Neural-network predictions for real and hypothetical materials (not simulated directly)

ML-r2SCAN+rVV10 gives BiPd2Se3 (space group P-3m1) a Debye temperature of the mean phonon frequency of 248 K. ML-r2SCAN+rVV10 gives Fr2Rb2ThBr7Cl (space group P6_3mc) a Debye temperature of the mean phonon frequency of 156 K. ML-r2SCAN+rVV10 gives niobium(V) oxybromide (space group Cmcm) a Debye temperature of the mean phonon frequency of 380 K. ML-r2SCAN+rVV10 predicts that ScLaSe3 (space group P2_1/m) has a Debye temperature of the mean phonon frequency of 272 K. ML-DFT (r2SCAN) gives BaGa4Sb2O12 (space group I4/m) a Debye temperature of the mean phonon frequency of 735 K. ML-r2SCAN+rVV10 predicts that Cd3I2Br4 (space group P42212) has a Debye temperature of the mean phonon frequency of 176 K. ML-r2SCAN+U predicts that MgVO2 (space group Fd-3m) has a Debye temperature of the mean phonon frequency of 719 K. ML-DFT (r2SCAN) gives Nb3Zn (space group Pm-3n) a Debye temperature of the mean phonon frequency of 281 K. ML-r2SCAN+rVV10 predicts that Bi2OS2 (space group C2/m) has a Debye temperature of the mean phonon frequency of 380 K. ML-r2SCAN+rVV10 gives CsCoSnSe3 (space group Cmcm) a Debye temperature of the mean phonon frequency of 231 K. ML-DFT (r2SCAN) predicts that Cd3Ni2Ag (space group Pmma) has a Debye temperature of the mean phonon frequency of 245 K. ML-DFT (r2SCAN) predicts that ZrGe2O6 (space group P-31m) has a Debye temperature of the mean phonon frequency of 805 K. ML-DFT (r2SCAN) predicts that NaBa2ReO6 (space group Fm-3m) has a Debye temperature of the mean phonon frequency of 589 K. ML-r2SCAN+rVV10 gives disodium trisulfide (space group Cmc2_1) a Debye temperature of the mean phonon frequency of 364 K. ML-DFT (r2SCAN) gives CdMnS2 (space group R3m) a Debye temperature of the mean phonon frequency of 355 K. ML-DFT (r2SCAN) predicts that YCuMgS3 (space group P2_1/m) has a Debye temperature of the mean phonon frequency of 381 K.